Estimates, from a fitted model

Columns: ML-estimated band gap energy [electronvolts]; ML-estimated enthalpy of formation [eV atom⁻¹]
Ba$_{0.75}$Sn$_{0.25}$Cu$_2$GeS$_4$ | 2.29 -0.8
ScPSe | 0.80 -1.4
K2WO1.4Cl4.6 | 2.16 -1.8
AlGe$_{0.97}$Si$_{0.03}$Te$_3$ | 1.18 -0.33
PbPdO$_3$ | 1.12 -0.79
MnPH$_9$C$_3$Cl$_2$ | 4.07 -0.36
Tb$_2$ZnTe$_4$ | 0.91 -1.3
CdCuCl4 | 2.92 -1.0
Cs$_{0.65}$K$_{1.35}$AuSb | 1.25 -0.51
Tb0.1VBi0.9O4 | 2.64 -2.1
Ga$_{0.72}$In$_{1.28}$Se$_3$ | 2.06 -0.71
Mn$_3$K$_{19}$AsSe$_{14}$ | 2.11 -1.2
As$_2$S$_{2.9}$Se$_{0.1}$ | 2.36 -0.18
W$_2$CaO$_7$ | 4.09 -2.5
BiSnNbDy$_2$S$_9$ | 1.36 -1.2
Pnma TaRb$_3$Te$_4$ | 1.93 -0.9